At the ML-r2SCAN+U level, BaIn2CrF8 in P-1 shows a G of 19 GPa.
According to ML-DFT (r2SCAN), LiCa3YMg3SeS7 in R3m has a G of 41 GPa.
According to ML-DFT (r2SCAN), CaMg7ScTiMoPt in P2/m has a G of 30 GPa.
At the ML-DFT (r2SCAN) level, Am2MgBePbO7 in P-1 shows a G of 62 GPa.